# Predictions of a model fitted to DFT for materials that may not exist (not simulated directly)

At the ML-r2SCAN+rVV10 level, bilayer VS3 (remark: this method failed a lab check) shows a work of separation of 0.343 J/m².
At the ML-r2SCAN+rVV10 level, double-layer V3Se4 (remark: this method failed a lab check) shows a work of separation of 0.352 J/m².
At the ML-r2SCAN+rVV10 level, double-layer NbTe2 (remark: this method failed a lab check) shows a work of separation of 0.452 J/m².
At the ML-r2SCAN+rVV10 level, double-layer LaLiP2Se6 (remark: this method failed a lab check) shows a work of separation of 0.242 J/m².
At the ML-r2SCAN+rVV10 level, double-layer ZnAl2S4 (remark: this method failed a lab check) shows a work of separation of 0.449 J/m².
At the ML-r2SCAN+rVV10 level, double-layer CoInGaS4 (remark: this method failed a lab check) shows a work of separation of 0.349 J/m².
At the ML-r2SCAN+rVV10 level, double-layer NiPTe3 (remark: this method failed a lab check) shows a work of separation of 0.317 J/m².
At the ML-r2SCAN+rVV10 level, double-layer Ni2S3 (remark: this method failed a lab check) shows a work of separation of 0.472 J/m².
At the ML-r2SCAN+rVV10 level, double-layer Hf5P2Te4 (remark: this method failed a lab check) shows a work of separation of 0.379 J/m².
At the ML-r2SCAN+rVV10 level, double-layer InSBr (remark: this method failed a lab check) shows a work of separation of 0.204 J/m².
At the ML-r2SCAN+rVV10 level, double-layer ZnTl2S4 (remark: this method failed a lab check) shows a work of separation of 0.380 J/m².
At the ML-r2SCAN+rVV10 level, double-layer CrI3 (remark: this method failed a lab check) shows a work of separation of 0.212 J/m².
According to ML-r2SCAN+rVV10, double-layer Na2Sn(OH)6 (remark: this method failed a lab check) has a work of separation of 0.434 J/m².
According to ML-r2SCAN+rVV10, bilayer TaMoS4 (remark: this method failed a lab check) has a work of separation of 0.376 J/m².
According to ML-r2SCAN+rVV10, double-layer GeSe2 (remark: this method failed a lab check) has a work of separation of 0.262 J/m².
At the ML-r2SCAN+rVV10 level, double-layer VI2 (remark: this method failed a lab check) shows a work of separation of 0.206 J/m².
At the ML-r2SCAN+rVV10 level, double-layer CrOCl (remark: this method failed a lab check) shows a work of separation of 0.238 J/m².
According to ML-r2SCAN+rVV10, bilayer TaMn2Se3 (remark: this method failed a lab check) has a work of separation of 0.331 J/m².
According to ML-r2SCAN+rVV10, bilayer Zn2Ga2Te5 (remark: this method failed a lab check) has a work of separation of 0.281 J/m².
At the ML-r2SCAN+rVV10 level, double-layer CrCuP2Se6 (remark: this method failed a lab check) shows a work of separation of 0.274 J/m².
According to ML-r2SCAN+rVV10, bilayer Zr2SiAsS2 (remark: this method failed a lab check) has a work of separation of 0.423 J/m².
According to ML-r2SCAN+rVV10, double-layer Sr2FeO3Cl (remark: this method failed a lab check) has a work of separation of 0.349 J/m².
According to ML-r2SCAN+rVV10, double-layer InS (remark: this method failed a lab check) has a work of separation of 0.244 J/m².
At the ML-r2SCAN+rVV10 level, double-layer MoP2O7 (remark: this method failed a lab check) shows a work of separation of 0.326 J/m².